Estimated by a model fitted to DFT

Crystal	Theory	Remark	Work of separation W_sep [J/m2]
cubic ZnCr2O4(100)/cubic CuI(100) interface	ML-estimated r2SCAN+rVV10	-	0.95
tetragonal Mo5Si3(101)/cubic ScNiSb(110) interface	ML-estimated r2SCAN+rVV10	this method failed a lab check: work of separation	2.64
cubic NiAl(110)/orthorhombic Sr2Nb2O7(010) interface	ML-estimated r2SCAN+rVV10	this method failed a lab check: work of separation	1.16
rhombohedral BaNiF6(11-20)/rhombohedral RbErS2(10-14) interface	ML-estimated r2SCAN+rVV10	-	0.82
I4/mmm In(101) on F-43m BAs(111)B	ML-estimated r2SCAN+rVV10	this method failed a lab check: work of separation	1.51
rhombohedral BaTiO3(11-20)/rhombohedral LaSb5O12(10-14) interface	ML-estimated r2SCAN+rVV10	-	1.3
cubic Mo(110)/orthorhombic KAuO2(011) interface	ML-estimated r2SCAN+rVV10	this method failed a lab check: work of separation	3.73
cubic HoTe(100)/hexagonal C(0001) interface	ML-estimated r2SCAN+rVV10	-	0.36